Output of a DFT surrogate for real and hypothetical materials.

Calculations on the (111) surface of ScB3 (Fm-3m) with ML-DFT-r2SCAN yield an E_surf of 1.78 J/m².